These calculated values have been blurred a little, so none is exact

At the approximate DFT-HSE06 level, a W–Y defect pair (W$_{Hf}$–Y$_{Hf}$) in monoclinic HfO$_{2}$ shows a binding energy (positive if they attract) (W_Hf(-1) + Y_Hf(-1) → W_Hf–Y_Hf(-2)) of -0.1 eV.
According to approximate DFT-HSE06, a vacancy–O defect pair (V$_{Si}$–O$_{i}$) in Si (remark: the host may rearrange around v_Si(-2)) has a binding energy (positive if they attract) (Fermi level at the conduction band's bottom) of 1.36 eV.